Estimated by a model fitted to DFT

Crystal, Space group, Case, Functional, Result
monoclinic HfO2, P21/c, Ag on Hf's site next to Ca on Hf's site, surrogate HSE06, binding energy (positive if they attract) (Ag_Hf(-2) + Ca_Hf(-2) → Ag_Hf–Ca_Hf(-4)) -0.39 eV
3C-SiC, -, beryllium replacing carbon neighboring iron replacing silicon, estimated HSE06, binding energy (positive if they attract) (Fermi level at the conduction band's bottom) 0.54 eV